Sr3ScZr2O9 (P-3m1); ML-DFT (r2SCAN); E_coh per atom: 6.50 eV per atom
Ge16H12Cl2ZrN4O2 (P-1); ML-r²SCAN+rVV10; elastic anisotropy index Aᵁ: 2.35
TiRh6Sn4 (P-6m2); ML-DFT (r2SCAN); Im ε_inter at ħω = 5 eV: 8.6
amorphous Si66Hf21Al13 oxide; ML-r²SCAN+rVV10 (remark: a learned potential made the glass); average bond length: 1.760 angstrom
Li5Au4 (P-1); ML-DFT (r2SCAN); E_coh with spin-orbit coupling: 2.99 eV per atom
CoAu4Si (Cmcm); ML-DFT (r2SCAN); lowest Drude plasma frequency: 3.24 eV
PuHgCa2 (I-4m2); ML-DFT (r2SCAN); ferromagnetic stabilization energy relative to the lowest competing magnetic order: -38 meV per magnetic atom
Nb3Mn4Zn (P4/mmm); ML-DFT (r2SCAN) (remark: probably metallic, and in good metals electrons carry most of the heat); minimum lattice thermal conductivity κ_min: 1.03 W/m-K
V3AgMo3CN2 (Pm-3m); ML-DFT (r2SCAN); average volume per atom: 11.9 Å3/atom
Ga4SnS8 (R3m); ML-r²SCAN+SOC; spin-splitting coefficient α_CB: 0.0612 eV Å
K2Ag3B5Se10 (R3c); ML-DFT (r2SCAN); largest electromechanical coupling k_t²: 1.07 %
amorphous In39Al26Ga22Sb13 oxide; ML-r²SCAN with HSE06's shift (remark: a learned potential made the glass; this method failed a lab check); index of refraction at 633 nm: 1.941
CaTh(PO4)2 (P21); ML-DFT (r2SCAN); first-order pressure coefficient of the electronic gap: 42 meV/GPa
CrPd5Zn4 (P4/mmm); ML-DFT (r2SCAN); lowest Drude plasma frequency: 3.27 eV
Nb2TiN3 (Immm); ML-DFT (r2SCAN); lateral contraction ratio ν: 0.274
HgGaAsCl2 (101) surface (Fddd); ML-r²SCAN+rVV10; estimated surface band gap: 1.85 eV